Estimates for ideal, clean interfaces

- Fm-3m Ir(100) on P42/mnm IrO2(101): surrogate r²SCAN+rVV10 interfacial work of separation 3.48 J/m²
- bcc Mo(100)/tetragonal BaS₃(001): surrogate r²SCAN+rVV10 (remark: this method failed a lab check: work of separation) interfacial work of separation 3.44 J/m²
- I-42d AgGaSe2(101) on Immm RbO(001): surrogate r²SCAN+rVV10 interfacial work of separation 0.31 J/m²
- orthorhombic Sr₂Si(001)/TiO₂(112) (I4₁/amd): surrogate r²SCAN+rVV10 interfacial work of separation 0.99 J/m²